Machine-learning estimates, not calculations

## zirconium monotelluride (11-20) (P-6m2)/gallium (001) (Cmce)
estimated r2SCAN+rVV10 results
work of separation: 1.4 J/m²

## tantalum (110)/ζ-Fe2N-structured ditungsten carbide (111) interface
estimated r2SCAN+rVV10 results
remark: this method has passed no lab check, and failed one on pairs that react
work of separation: 4.6 J/m²